Machine-learning estimates, not calculations

estimated HSE06 gives Sn diffusing interstitially in zinc-blende SeZn in F-43m (singly positive) a migration barrier of 0.76 eV.